Estimates for ideal, clean interfaces

formula & functional & remark & result \\
\hline
hexagonal tantalum disilicide (10-11)/hexagonal cadmium sulfide (10-10) & ML-r2SCAN+rVV10 & this method failed a lab check: work of separation & interface separation energy 1.12 J/m2 \\
hexagonal zirconium diboride (11-20)/rhombohedral molybdenum disulfide (0001) & ML-r2SCAN+rVV10 & this method failed a lab check: work of separation & interface separation energy 0.84 J/m2 \\
tetragonal NbRu(101)/hexagonal magnesium telluride (10-10) & ML-r2SCAN+rVV10 & this method failed a lab check: work of separation & interface separation energy 1.55 J/m2 \\
pentamolybdenum trisilicide (101)/barium(110) interface & ML-r2SCAN+rVV10 & this method has passed no lab check, and failed one on pairs that react & work of interfacial separation per unit area 2.1 J/m2 \\
cubic strontium sulfide (100)/tetragonal lead titanate (210) & ML-r2SCAN+rVV10 & - & interface separation energy 1.14 J/m2 \\
antifluorite dirhodium phosphide (100)/tetragonal Cr5B3(101) & ML-r2SCAN+rVV10 & - & interface separation energy 5.45 J/m2 \\
cubic niobium nitride (100)/cubic LuMg(100) & ML-r2SCAN+rVV10 & - & interface separation energy 2.46 J/m2 \\
D8m pentavanadium trisilicide (100)/tetragonal Mn2Au(001) & ML-r2SCAN+rVV10 & - & interface separation energy 4.28 J/m2 \\